Surrogate-model predictions (not calculations):

At the ML-DFT-r2SCAN level, Si$_{0.89}$Sr$_{0.11}$O$_x$ glass (remark: a learned potential made the glass) shows an estimated gap with tail states of 4.5 eV. According to ML-DFT-HSE06, S$_{0.75}$Ge$_{0.21}$Si$_{0.04}$ glass (remark: a learned potential made the glass) has an estimated gap without tail states of 3.2 eV. At the ML-DFT-r2SCAN level, trigonal CaIr$_5$Ga$_7$ (P$\bar{3}$1m) shows an estimated band gap of 0.0 eV. At the ML-r2SCAN with HSE06 band edges level, Zr on Y's site in YBi3S6 (P21/m) (remark: further charges may be stable) shows a transition level above valence band (+1/0) of 1.7 eV.